Estimated by a model fitted to DFT

Task: estimate the ML-HSE06 result for Be on Hf's site next to interstitial Na in monoclinic HfO2.
Answer: binding energy (Fermi level at the conduction band's bottom) 1.38 eV